melt-quenched amorphous Al0.61Ba0.31B0.08O1.17N0.12; ML-r2SCAN with HSE06's shift (remark: a learned potential made the glass; this method failed a lab check); predicted Eg (Tauc): 4.8 eV
orthorhombic WCaNF5 (Pmn21); ML-HSE06; electronic dielectric constant: 2.4
Ge(001) with a Pd2As overlayer; ML-r2SCAN with HSE06 band edges (remark: this method failed a lab check); n-type Schottky barrier height: 0.6 eV
amorphous Si41Al32Mg27 oxide; ML-r2SCAN (remark: a learned potential made the glass); ΔEf: -3.0 eV/atom
trigonal ScHf2N3 (P-3m1), neutral nitrogen monovacancy, N-rich; ML-r2SCAN; formation energy E_f: 3.9 eV
tetragonal Co3Fe3Ga2S2 (P4mm); ML-r2SCAN; B0: 90 GPa
Tm2Ru2Bi (C2/c); ML-r2SCAN; B0: 106 GPa
TiS2/monolayer ZrSe2 contact; ML-r2SCAN+rVV10; work of separation without relaxation: 0.2 J/m^2
rhombohedral NpSnCl6 (R-3); ML-r2SCAN+rVV10; conduction-band effective mass: 12 m₀
orthorhombic HfRbF5 (Cmce), zirconium replacing hafnium; ML-r2SCAN with HSE06 band edges (remark: further charges may be stable); acceptor ionization energy (0/-): 8.5 eV
(10-10) hexagonal Ga2K3N3 surface (P63mc); ML-r2SCAN; valence band maximum below the vacuum level: 1.6 eV
Au dissolved in Pt at 800 K; ML-r2SCAN; GB segregation free energy: -0.1 eV
rhombohedral Pt4Ni2CoHf (R-3m); ML-r2SCAN; Drude plasma energy ħΩ_p: 3.9 eV
(10-1) monoclinic Ta5NbSi6 surface (C2/m); ML-r2SCAN; E_vac − EF: 4.3 eV
triclinic TaCeSr2Ge2O9 (P-1); ML-r2SCAN+U and HSE06; electronic dielectric constant: 4.0
melt-quenched amorphous Al2O3–HfO2–Nb2O5 (38.8 mol% Al2O3, 50.7 mol% HfO2, 10.4 mol% Nb2O5); ML-r2SCAN+rVV10 (remark: a learned potential made the glass); elastic modulus: 143 GPa
Hf(10-10) (P63/mmc)/Sr3GaN3(0001) (P63/m); ML-r2SCAN+rVV10 (remark: this method failed a lab check); work per unit area to separate the interface into two free surfaces: 2.8 J/m^2
AlSb/In0.4375Al0.5625Sb on Al0.75Ga0.25Sb(001); ML-HSE06 + SOC (remark: this method failed a lab check); conduction band offset ΔEc (positive if lower in AlSb): 0.0 eV
amorphous Ge80Si8Ta8La4 oxide; ML-r2SCAN with HSE06's shift (remark: a learned potential made the glass; this method failed a lab check); predicted Eg (Tauc): 5.0 eV
Rb8AsP3O4F20 (Pbcm); ML-HSE06; predicted band gap: 6.2 eV
pyrochlore indium digermanate, fluorine replacing oxygen, in the growth that favours it most; ML-r2SCAN with HSE06 band edges (remark: further charges may be stable); ΔHf (EF = E_VBM + Eg/2): -1.2 eV
trigonal Cd5SSe4 (P3m1); ML-r2SCAN+rVV10; B0: 55 GPa
Re3Ta/HfO2 interface; ML-r2SCAN (remark: a learned potential made the glass; this method failed a lab check); EWF: 3.9 eV
melt-quenched amorphous Se72In28; ML-r2SCAN with HSE06's shift (remark: a learned potential made the glass; this method failed a lab check); predicted Eg (Tauc): 1.3 eV